Estimates, from a fitted model

For each compound: ML-estimated bandgap [eV]; ML-estimated formation enthalpy [eV/atom]
Mg6Si2Pb3S16: 2.44 -1.1
Na1.9K0.1S: 2.65 -1.3
Y2NiS4: 1.30 -1.8
Mg2Ta0.4Nb0.6N3: 2.35 -1.3
Pr(SmS2)3: 2.14 -2.4
NdNb0.9Sb0.1O4: 4.48 -3.3
PrNdSe3: 1.58 -2.2
Zn0.3Cd2.7P2: 0.79 -0.22
LiMgBr3 [P63/mmc]: 6.43 -1.8
Ca0.01Sr0.99Ru2O6: 0.37 -1.6
Na2InGaTe4: 1.38 -0.70
KB3As2O10 [I41/a, #88]: 5.10 -2.1
Cs3Dy2Br9: 5.07 -2.2
LaTlCrFeO6: 1.45 -2.2
ScTlS1.4O0.6: 1.69 -1.9
NaIn0.5Cr0.5Te2: 0.84 -0.65
Cs0.15Tl0.85F: 3.84 -1.9
Ge2S3: 2.44 -0.42
Lu0.78Dy0.22VO4: 3.66 -3.1
Rb3VSe4: 1.83 -1.2
Eu3MoO6Cl3 [P63/m, #176]: 2.45 -2.9
Ca0.2Mg0.8As0.02O: 5.61 -3.1
Ba1.5Ca0.5CdSb2: 0.69 -0.9
La3AgGe0.92Sn0.08Se7: 1.95 -1.6
TeN2 [Pa-3, #205]: 2.44 0.71
Cu0.95K0.05BiSCl2: 1.27 -0.74
Mg10Ge16(B2O17)3: 5.67 -2.4
Ba2NaCu3O5: 1.02 -1.7
ZnIn2Se1.7Te2.3: 1.54 -0.57
TmSbS4: 1.84 -1.0
Sr3Tm2O5H2: 4.13 -2.9
Zn3LiSn2O6: 2.79 -1.7